# Properties predicted by machine learning for known or invented materials (not calculations)

an ML model of a learned potential run on amorphous silicon aluminum strontium oxynitride (Al/(Si+Al+Sr) = 0.29, Sr/(Si+Al+Sr) = 0.13, N/(N+O) = 0.39) finished: density = 3.04 g/cm³
an ML model of a learned potential run on a-Ge–As–S (10 at.% Ge, 30 at.% As and 60 at.% S) finished: density = 2.84 g/cm³